Predictions of a model fitted to DFT for known or invented materials (not first-principles results)

ML-r2SCAN+U predicts that CoInCrO4 [Imma] has a compression modulus of 179 GPa. ML-DFT-r2SCAN predicts that Cu$_3$FeS$_4$ [P3m1] has a plasma frequency of 1.84 eV. ML-r2SCAN+rVV10 with HSE06 band edges predicts that tetragonal Tb$_2$O$_2$Te(103) on orthorhombic Mg$_2$SiO$_4$(100) (remark: 4f levels left out) has a VBM of Tb$_2$O$_2$Te relative to Mg$_2$SiO$_4$ of 3.53 eV. ML-DFT-r2SCAN predicts that ordered Ge$_{0.5}$Sn$_{0.5}$S$_2$ [I$\bar{4}$] has a r2SCAN-BTE orientationally averaged lattice thermal conductivity at 300 K in the isotopically pure limit of 4.1 W m-1 K-1. ML-r2SCAN+rVV10 gives tetragonal BiOBr(001) with a NaCl-type HoS(100) overlayer (remark: this method failed a lab check) a separation work of 0.61 J/m2. ML-r2SCAN+rVV10 gives the (001) face of BaCuInS$_3$ [Pmn2$_1$] a VBM depth below vacuum of 4.63 eV. ML-DFT-r2SCAN predicts that amorphous Al68Ti18As14 oxide (remark: a learned potential made the glass) has a ΔE$_f$ of -2.95 eV per atom. ML-r2SCAN+rVV10 gives I4/mmm NbPd3(001) on Pmc21 AlInN2(010) [wurtzite (10-10)] (remark: this method failed a lab check) a separation work of 3.31 J/m2.